Estimated by a model fitted to DFT

Crystal & Case & Functional & Complex binding energy, Be_Si(0) + In_Si(0) → Be_Si–In_Si(0) [eV] \\
\hline
3C-SiC & nearest-neighbour pair of one Be atom in place of a host Si atom and In occupying one Si site & estimated HSE06 & 0.62 \\